Learned estimates of DFT results for possibly hypothetical materials (not calculations).

We ran ML-r2SCAN+rVV10 on amorphous Zr96La4 oxide (remark: a learned potential made the glass) and found that its modulus of elasticity is 137 GPa. We ran ML-r2SCAN+rVV10 on amorphous Sn53Ga36Si11 oxide (remark: a learned potential made the glass) and found that its modulus of elasticity is 120 GPa. When 78ZrO2·19SiO2·3HfO2 glass is calculated with ML-r2SCAN+rVV10 (remark: a learned potential made the glass), the modulus of elasticity is 125 GPa. We ran ML-r2SCAN+rVV10 on a-NbSiH (atomic ratio Nb:Si:H = 12:49:39, mass density 2.223 g cm⁻³) (remark: a learned potential made the glass) and found that its modulus of elasticity is 97 GPa. When FeWB amorphous alloy (atomic ratio Fe:W:B = 82:4:14) is calculated with ML-r²SCAN (remark: a learned potential made the glass; the modulus is about 15% above a fully relaxed glass's), the modulus of elasticity is 164 GPa. We ran ML-r2SCAN+rVV10 on amorphous Ge24S45Se31 (remark: a learned potential made the glass) and found that its modulus of elasticity is 12 GPa. We ran ML-r²SCAN on amorphous W65N19Si16 (remark: a learned potential made the glass; the modulus is about 15% above a fully relaxed glass's) and found that its modulus of elasticity is 226 GPa. We ran ML-r2SCAN+rVV10 on amorphous As9Te60S31 (remark: a learned potential made the glass) and found that its modulus of elasticity is 18 GPa. We ran ML-r2SCAN+rVV10 on a-GeSiTeSe (atomic ratio Ge:Si:Te:Se = 34:5:10:51) (remark: a learned potential made the glass) and found that its modulus of elasticity is 21 GPa. We ran ML-r2SCAN+rVV10 on a-C:H (84 at.% C and 16 at.% H, mass density 2.171 g cm⁻³) (remark: a learned potential made the glass) and found that its modulus of elasticity is 244 GPa. We ran ML-r2SCAN+rVV10 on a-Hf13.5Al9.8Nb7.4Ti3O66.3 (remark: a learned potential made the glass) and found that its modulus of elasticity is 131 GPa. When amorphous Hf85Zn8La7 oxynitride with 44% N is calculated with ML-r2SCAN+rVV10 (remark: a learned potential made the glass), the modulus of elasticity is 150 GPa. When amorphous N27Si47H26 at 2.968 g/cm³ is calculated with ML-r2SCAN+rVV10 (remark: a learned potential made the glass), the modulus of elasticity is 210 GPa. We ran ML-r2SCAN+rVV10 on a-Hf21.3Ge12O66.7 (remark: a learned potential made the glass) and found that its modulus of elasticity is 115 GPa. When a-Al42.1Mg2.7O34.3N21 is calculated with ML-r2SCAN+rVV10 (remark: a learned potential made the glass), the modulus of elasticity is 187 GPa. When amorphous Pd42Zr21Ti27Mg10 is calculated with ML-r²SCAN (remark: a learned potential made the glass; the modulus is about 15% above a fully relaxed glass's), the modulus of elasticity is 83 GPa. When amorphous Fe96Hf4 at 3.450 g/cm³ is calculated with ML-r2SCAN+rVV10 (remark: a learned potential made the glass), the modulus of elasticity is 322 GPa. We ran ML-r2SCAN+rVV10 on a-InGeSe (atomic ratio In:Ge:Se = 16:33:51) (remark: a learned potential made the glass) and found that its modulus of elasticity is 33 GPa. We ran ML-r2SCAN+rVV10 on a-Si30Ba10.5O37.5N22 (remark: a learned potential made the glass) and found that its modulus of elasticity is 84 GPa. We ran ML-r2SCAN+rVV10 on amorphous Sb22As9Te69 (remark: a learned potential made the glass) and found that its modulus of elasticity is 21 GPa. When a-Sn20.6Al8.5Ga5Zr1.4O64.4 is calculated with ML-r2SCAN+rVV10 (remark: a learned potential made the glass), the modulus of elasticity is 139 GPa. When amorphous Nb27Ga4Se69 is calculated with ML-r2SCAN+rVV10 (remark: a learned potential made the glass), the modulus of elasticity is 30 GPa. We ran ML-r²SCAN on ZrRuCa amorphous alloy (atomic ratio Zr:Ru:Ca = 63:22:15) (remark: a learned potential made the glass; the modulus is about 15% above a fully relaxed glass's) and found that its modulus of elasticity is 56 GPa. When a-SnAsSbTe (atomic ratio Sn:As:Sb:Te = 4:43:8:45) is calculated with ML-r2SCAN+rVV10 (remark: a learned potential made the glass), the modulus of elasticity is 22 GPa. We ran ML-r2SCAN+rVV10 on Sb9Si13Te78 glass (remark: a learned potential made the glass) and found that its modulus of elasticity is 18 GPa. We ran ML-r2SCAN+rVV10 on amorphous Si84Ta16 oxynitride with 43% N (remark: a learned potential made the glass) and found that its modulus of elasticity is 136 GPa. We ran ML-r2SCAN+rVV10 on a-Hf28.1Zn7.9O64 (remark: a learned potential made the glass) and found that its modulus of elasticity is 140 GPa. When a-AlAsS (atomic ratio Al:As:S = 17:26:57) is calculated with ML-r2SCAN+rVV10 (remark: a learned potential made the glass), the modulus of elasticity is 25 GPa. When amorphous Sb28Hf18As6Se48 is calculated with ML-r2SCAN+rVV10 (remark: a learned potential made the glass), the modulus of elasticity is 32 GPa. When a-CoSi3 is calculated with ML-r²SCAN (remark: a learned potential made the glass; the modulus is about 15% above a fully relaxed glass's), the modulus of elasticity is 132 GPa. We ran ML-r²SCAN on amorphous Co72B5Fe15Zr8 (remark: a learned potential made the glass; the modulus is about 15% above a fully relaxed glass's) and found that its modulus of elasticity is 149 GPa. We ran ML-r2SCAN+rVV10 on a-Zn30.1Sn11.8Ga1.7O56.3 (remark: a learned potential made the glass) and found that its modulus of elasticity is 107 GPa.